Output of a DFT surrogate for materials that may not exist (not first-principles results)

formula & symmetry & system & functional & ionization potential [eV] \\
\hline
La$_2$S$_3$ & Ia$\bar{3}$ & (211) facet & ML-r²SCAN & 5.01 \\